Estimates, from a fitted model

# ML-estimated band gap [electronvolts]; ML-estimated bulk modulus [GPa]
Rb3SbBiCl9 | 2.69, 16.6
Mn0.2Cd0.8Cl2 | 4.92, 26.1
SrEu2ZnO5 | 3.16, 123
EuErLiS3 | 2.04, 54
LaAlSb2 | 0.44, 62
LuCd4Ga3O10 | 3.05, 144
ZnCu1.755Si0.64Ag0.195Ge0.37Se4 | 1.76, 69
CuF1.7H0.3 | 3.46, 60